# ML estimates for real and hypothetical materials (not simulated directly)

crystal  space group  case  method  remark  result
HgO  #87  -  ML-r²SCAN  -  heat of formation -0.33 eV atom⁻¹
Na3B3C20  #122  -  ML-r²SCAN  -  hole effective mass 0.56 m0
GeSn (6.25% Sn)–InGaP (81.25% In) heterointerface, coherently strained to (110)-oriented GaAs  -  -  ML-HSE06 + SOC  this method failed a lab check  hole barrier from Ge0.9375Sn0.0625 into In0.8125Ga0.1875P 0.97 eV
Sr2MnAs2  #72  -  ML-r²SCAN+rVV10  -  average lattice thermal conductivity κL at 300 K without isotope scattering (Boltzmann transport equation, r2SCAN) 2.84 W/(m K)
CuAlS2(101)/NbTe2(20-1) interface  -  -  ML-r²SCAN+rVV10  this method failed a lab check  interfacial work of separation 0.34 J/m^2
GaSb(110)/tetragonal BaTiO3(100) interface  -  -  ML-r²SCAN+rVV10 with HSE06 band edges  -  hole barrier from GaSb into BaTiO3 2.99 eV
Fe3Zr on amorphous HfO2  -  -  ML-r²SCAN  a learned potential made the glass; this method failed a lab check  WF_eff 3.72 eV
Ir4Si5(001)/Sr2Si(100) interface, lattice match 2  -  -  ML-r²SCAN+rVV10 with HSE06 band edges  this method failed a lab check  Schottky barrier Φn 0.27 eV
Zr4BC2P  P-6m2  -  ML-r²SCAN  -  ωp 3.36 eV
glassy 89.5SiO2-10.5Sc2O3 (mol%)  -  -  ML-HSE  a learned potential made the glass  estimated energy gap including band tails 5.79 eV
BaNa5In2AgAs4  #129  (101)-oriented surface  ML-r²SCAN+rVV10  -  ionization potential (IP) 2.96 eV
GaAlO3  R-3  (0001) surface  ML-RPBE  -  *CH3 adsorption energy ΔE from RPBE 1.36 eV
Ta3Zn  #223  -  ML-r²SCAN  -  ωp 4.38 eV
a-SiO2/a-HfO2 interface with Te–Zr oxide interlayer (cation ratio 50:50)  -  -  ML-r²SCAN  a learned potential made the glass; this method failed a lab check; the HfO2 is largely crystalline  Vth shift -0.512 V
glassy 92Al2O3-8Ga2O3 (mol%)  -  -  ML-r²SCAN with HSE06's shift  a learned potential made the glass; this method failed a lab check  estimated E_Tauc 5.11 eV
TlInSb2S6  #14  -  ML-r²SCAN+rVV10  -  hole effective mass 1.30 m0